Machine-learning estimates for materials that may not exist.

[ML-r²SCAN+rVV10] cubic ScSb(100)/cubic BeS(110) (remark: this method failed a lab check): interface separation energy = 0.28 J m⁻²
[ML-r²SCAN+rVV10] tetragonal CoPt(001)/trigonal SrSb2O6(11-20) (remark: this method failed a lab check): interface separation energy = 2.50 J m⁻²
[ML-r²SCAN+rVV10] I4/mmm Mn2Au(001) on P63/mmc Co(0001) (remark: this method failed a lab check): interface separation energy = 3.51 J m⁻²
[ML-r²SCAN+rVV10] Pm-3m SrZrO3(100) on I4/mmm Ca4P2O(001), fit 2 (remark: this method failed a lab check): interface separation energy = 1.45 J m⁻²
[ML-r²SCAN+rVV10] orthorhombic CaTiO3(100)/monoclinic AlGa3N4(010) [wurtzite (11-20)] (remark: this method failed a lab check): interface separation energy = 2.10 J m⁻²
[ML-r²SCAN+rVV10] hexagonal NbN(10-11)/rhombohedral PrAlO3(01-12) (remark: this method failed a lab check): interface separation energy = 2.41 J m⁻²
[ML-r²SCAN+rVV10] cubic CaF2(110)/cubic ZrOS(110) (remark: this method failed a lab check): interface separation energy = 1.12 J m⁻²
[ML-r²SCAN+rVV10] tetragonal Ta2B(001)/tetragonal Ba3In2O6(001) (remark: this method failed a lab check): interface separation energy = 2.16 J m⁻²